At the ML-HSE06 level, a (114)-oriented Bi$_{2}$ClO$_{4}$Tm surface in P4/mmm, #123 (from the bulk band edges) (remark: 4f levels left out) shows an ionisation energy of 6.42 eV. According to ML-r2SCAN+rVV10, a (11-2)-oriented As$_{2}$GeRa$_{2}$ surface in P2$_{1}$/c, #14 (from the bulk band edges) has an ionisation energy of 3.12 eV. According to ML-HSE06, the (111) surface of MgBe8NiSe3S7 in P21/c (from the bulk band edges) has an ionisation energy of 6.34 eV. According to ML-r2SCAN+rVV10, a (110)-oriented Bi$_{4}$Br$_{23}$Cs$_{6}$Rb$_{4}$Tl surface in P-1, #2 (from the bulk band edges) has an ionisation energy of 5.87 eV. According to ML-r2SCAN, a (010)-oriented BaK$_{2}$O$_{12}$Sc$_{6}$ surface in Pccn, #56 (from the bulk band edges) has an ionisation energy of 3.67 eV. According to ML-HSE06, the (10-1) surface of YSc5N6 in C2/m (from the bulk band edges) has an ionisation energy of 4.00 eV. According to ML-r2SCAN, the (010) surface of Cs7BaS5 in Cmcm (from the bulk band edges) has an ionisation energy of 2.64 eV. At the ML-r2SCAN level, a (001)-oriented Al$_{3}$Te$_{5}$ surface in Pmma, #51 (from the bulk band edges) shows an ionisation energy of 4.84 eV. At the ML-HSE06 level, the (101) facet of aluminium vanadate (AlVO$_{4}$) in I4$_{1}$/a, #88 (from the bulk band edges) shows an ionisation energy of 8.64 eV. According to ML-HSE06, a (110)-oriented O$_{4}$PtTi surface in I4$_{1}$md, #109 (from the bulk band edges) has an ionisation energy of 8.09 eV. At the ML-HSE06 level, a (20-21)-oriented CHfO$_{4}$ surface in P-6m2, #187 (from the bulk band edges) shows an ionisation energy of 8.36 eV. At the ML-r2SCAN+rVV10 level, the (10-1) surface of Ba4IrRh3Se6O4 in C2/m (from the bulk band edges) shows an ionisation energy of 3.96 eV. According to ML-HSE06, a (010)-oriented AgAlBeTe$_{3}$ surface in Cc, #9 (from the bulk band edges) has an ionisation energy of 5.41 eV. According to ML-r2SCAN, the (100) facet of beryllium diphosphide (BeP$_{2}$) in Pna2$_{1}$, #33 (from the bulk band edges) has an ionisation energy of 5.27 eV. According to ML-r2SCAN+rVV10, the (110) surface of Sc4Zn3HgTe4Se6 in C2/m (from the bulk band edges) has an ionisation energy of 5.37 eV. At the ML-r2SCAN level, a (100)-oriented O$_{8}$Sn$_{3}$Sr$_{2}$ surface in C2/m, #12 (from the bulk band edges) shows an ionisation energy of 3.62 eV. At the ML-HSE06 level, a (0001)-oriented Ni$_{4}$O$_{8}$Zn surface in R-3m, #166 (from the bulk band edges) shows an ionisation energy of 5.66 eV. According to ML-r2SCAN, a (0001)-oriented Ge$_{5}$Sr$_{9}$ surface in P6$_{3}$/m, #176 (from the bulk band edges) has an ionisation energy of 2.42 eV. According to ML-HSE06, a (010)-oriented GaInTe$_{3}$ surface in P2$_{1}$/c, #14 (from the bulk band edges) has an ionisation energy of 5.34 eV. According to ML-r2SCAN+U, the (001) surface of Zn4BeO5 in Imm2 (from the bulk band edges) has an ionisation energy of 6.11 eV. According to ML-r2SCAN, a (31-42)-oriented B$_{6}$O$_{18}$Sr$_{7}$Ti surface in R-3, #148 (from the bulk band edges) has an ionisation energy of 5.73 eV. At the ML-r2SCAN level, a (100)-oriented F$_{8}$K$_{2}$Ru surface in C2/m, #12 (from the bulk band edges) shows an ionisation energy of 7.72 eV. According to ML-HSE06, a (001)-oriented CaMgO$_{5}$Rh$_{2}$ surface in P2/m, #10 (from the bulk band edges) has an ionisation energy of 3.29 eV. At the ML-r2SCAN level, a (10-13)-oriented CdFIn$_{2}$O$_{6}$RbZn$_{2}$ surface in P-31c, #163 (from the bulk band edges) shows an ionisation energy of 5.56 eV.